Output of a DFT surrogate for known or invented materials (not first-principles results):

ML-r2SCAN+rVV10 with HSE06 band edges run on P63/mmc Re(0001) on R-3m SnSb2Te4(0001) (remark: this method failed a lab check) finished: E_c − E_F at the interface = -0.21 eV
ML-r2SCAN+rVV10 with HSE06 band edges run on Pm-3n Nb3Sn(111) on Fm-3m HgF2(111) (remark: this method failed a lab check) finished: E_c − E_F at the interface = -0.24 eV